Formula	Symmetry	Case	Theory	Remark	Result
amorphous Al46Si28Ti26 oxide	-	-	ML-HSE06	a learned potential made the glass	predicted E_gap (incl. tail states) 4.41 eV
Ti3Ag/a-ZrO2	-	-	ML-r2SCAN	a learned potential made the glass	ideal work of separation with unrelaxed surfaces 3.63 J/m²
TbTaTi13Pt3N10	No. 123	(114) surface	ML-PBEsol	-	γ_surf 1.84 J/m²
MgHfN2	No. 141	Pm atom occupying a Mg lattice site	ML-r2SCAN with HSE06 band edges	further charges may be stable; 4f levels left out	charge-state transition level (0/-1) referenced to the VBM 2.17 eV
non-crystalline B0.74Ti0.26O1.63	-	-	ML-r2SCAN+rVV10	a learned potential made the glass	ρ 2.43 g/cm3
TiP	No. 225	-	ML-r2SCAN	without LO-TO splitting	highest optical phonon frequency at Γ 334 cm⁻¹
CuPdO2	I41/amd	-	ML-r2SCAN	without LO-TO splitting	highest optical phonon frequency at Γ 615 cm⁻¹
CdGa2Se4	I4/m	-	ML-r2SCAN+rVV10	-	G 19.1 GPa
Rb3KLa2Se6	No. 59	-	ML-r2SCAN+rVV10	-	effective mass (holes) 1.96 m_e
Pd	No. 194	dilute solid solution of scandium	ML-r2SCAN	-	solution energy E_sol (elemental solute reference) -3.66 eV
Zr5Ti5Cu8B8	No. 8	-	ML-r2SCAN	-	Drude plasma energy ħΩ_p 2.31 eV
TiPt2	No. 71	(110) surface	ML-RPBE	-	ΔE_H (RPBE) -0.23 eV
In0.5Al0.5As0.1875P0.8125/GaAs on GaAs(001)	-	-	ML-HSE06+SOC	this method failed a lab check	conduction-band edge of GaAs above that of In0.5Al0.5As0.1875P0.8125 -0.19 eV
Fe3Ca/a-Al2O3	-	-	ML-r2SCAN	a learned potential made the glass; this method failed a lab check	gate electrode EWF 3.34 eV
cubic BaO (100) on a hexagonal BN (0001) substrate	-	-	ML-r2SCAN+rVV10 with HSE06 band edges	-	valence-band edge of BaO above that of BN 2.73 eV
B15AsSe16	No. 8	missing B atom	ML-r2SCAN with HSE06 band edges	further charges may be stable	charge-state transition level (0/-1) referenced to the VBM 0.52 eV